Surrogate-model predictions

| Formula | Theory | Work of separation per unit area [J/m2] |
|---|---|---|
| hexagonal CdSe (10-10) on orthorhombic GeS (100) | ML-predicted r2SCAN+rVV10 | 0.39 |
| cubic MgSe2 (100) on orthorhombic CaCl2 (010) | ML-predicted r2SCAN+rVV10 | 0.39 |